Surrogate-model predictions for possibly hypothetical materials (not simulated directly):

According to ML-r2SCAN, a-SiO$_{2}$/(Sr,W)O$_{x}$/a-HfO$_{2}$ (Sr:W = 75:25 in the interlayer) (remark: a learned potential made the glass; this method failed a lab check; the HfO2 is largely crystalline) has a threshold shift of -0.915 V.
At the ML-r2SCAN level, a-SiO$_{2}$/(Yb,V)O$_{x}$/a-HfO$_{2}$ (Yb:V = 75:25 in the interlayer) (remark: a learned potential made the glass; this method failed a lab check; the HfO2 is largely crystalline) shows a threshold shift of -0.156 V.
According to ML-r2SCAN, amorphous SiO2/HfO2 with an oxide layer of 75% In and 25% Nb (remark: a learned potential made the glass; this method failed a lab check; the HfO2 is largely crystalline) has a threshold shift of -0.121 V.
According to ML-r2SCAN, a-SiO$_{2}$/(Ba,Ca)O$_{x}$/a-HfO$_{2}$ (Ba:Ca = 50:50 in the interlayer) (remark: a learned potential made the glass; this method failed a lab check; the HfO2 is largely crystalline) has a threshold shift of -1.181 V.